{"formula": "TiSi2-type RuAl2(111)/orthorhombic AlTaO4(001) junction", "xc": "ML-r2SCAN+rVV10", "remark": "this method failed a lab check", "work of separation per unit area [J/m2]": 1.44}
{"formula": "tetragonal NbP(001)/cubic SrTiO3(110) junction, lattice match 3", "xc": "ML-r2SCAN+rVV10", "remark": "this method failed a lab check", "work of separation per unit area [J/m2]": 2.35}